Surrogate-model predictions

Calculations on BaSi₂S₄ in Cm with ML-r²SCAN+rVV10 yield a Debye temperature T_D of 252 K.